Output of a DFT surrogate for possibly hypothetical materials (not simulated directly)

Zr7I6Br8 [R3, No. 146] | ML-HSE06 hybrid DFT | predicted band gap 0.95 eV
BaRa3Mo8Se4O36 [P2_1, No. 4] | ML-HSE06 hybrid DFT | predicted band gap 4.20 eV
CsMnBr3·2H2O [P-1, No. 2] | ML-HSE06 hybrid DFT | predicted band gap 4.72 eV
PuZrF6 [Fm-3m] | ML-HSE06 hybrid DFT | predicted band gap 0.13 eV
BiCu7Sc6O14 [R-3, No. 148] | ML-HSE06 hybrid DFT | predicted band gap 3.26 eV
Y6O8Se [R-3, No. 148] | ML-HSE06 hybrid DFT | predicted band gap 4.26 eV
K3PtW2S13 [Cm, No. 8] | ML-HSE06 hybrid DFT | predicted band gap 1.75 eV
Sc15PN16 [R3m] | ML-HSE06+D3 | predicted band gap 0.60 eV
Rb2CaCdF6 [P4/nbm] | ML-HSE06 hybrid DFT | predicted band gap 6.60 eV
MoNi2Ru2 [P63/mmc] | ML-HSE06 hybrid DFT | predicted band gap 0.00 eV
GeAgPb [F-43m, No. 216] | ML-HSE06 hybrid DFT | predicted band gap 0.00 eV
RbYS4 [P4/nbm, No. 125] | ML-HSE06 hybrid DFT | predicted band gap 2.00 eV